Within ML-r²SCAN, Zn3GaFeSiS8 [P21] is found to have a hole effective mass of 2.90 m_e.
Mg4TlIn7F16 [I4/mmm] was studied in ML-r²SCAN, where its hole effective mass equals 2.12 m_e.
NaSc(HAsO4)2 [Cc] was studied in ML-r²SCAN, where its hole effective mass equals 9.9 m_e.
Ca7Zn2Bi7Se15F9 [P-1] was studied in ML-r²SCAN+rVV10, where its hole effective mass equals 0.79 m_e.
Within ML-r²SCAN+U+rVV10, Ca2Fe2AsP3O14 [Immm] is found to have an average effective mass of holes of 16.2 m_e.
Within ML-r²SCAN+rVV10, MgSe [P4/nmm] is found to have a hole effective mass of 0.95 m_e.
Within ML-r²SCAN+U, double perovskite Ca2ZnWO6 is found to have a hole effective mass of 2.58 m_e.
Within ML-r²SCAN+rVV10, YAsS3 [Pnma] is found to have a hole effective mass of 1.11 m_e.
CaLuCuS3 [Pnma] was studied in ML-r²SCAN, where its hole effective mass equals 1.16 m_e.
Within ML-r²SCAN, Cs6ScZnB2MoS10 [P21] is found to have a hole effective mass of 20.1 m_e.
Within ML-r²SCAN, without spin-orbit coupling, averaged at 300 K, over all directions, ordered Sn0.5Si0.5Se2 [I-4] is found to have an average effective mass of holes of 1.08 m_e.
Within ML-r²SCAN, K2ZrAs2O6 [P-3m1] is found to have a hole effective mass of 1.71 m_e.
Within ML-r²SCAN+rVV10, C15H14Ga2O2S [P-1] is found to have a hole effective mass of 9.0 m_e.
C14H19N3O3 [P-1] was studied in ML-r²SCAN+rVV10, where its hole effective mass equals 9.9 m_e.
Within ML-r²SCAN+rVV10, Mg18H20MnN4O6S2 [P-1] is found to have a hole effective mass of 23.2 m_e.
Within ML-r²SCAN, MgAl3GeN5 [P-1] is found to have a hole effective mass of 2.09 m_e.